Estimates for ideal, clean interfaces

## TaN(10-11) (P-62m)/TlF3(010) (Pnma) stack
estimated r2SCAN+rVV10 results
remark: this method failed a lab check: work of separation
work of separation: 4.64 J/m^2